Machine-learning estimates, not calculations

| Compound | Method | Separation work [J m-2] |
|---|---|---|
| OsP2 (101) (Pnnm) on an AgAlO2 (10-10) (P63/mmc) substrate | ML-estimated r2SCAN+rVV10 | 1.24 |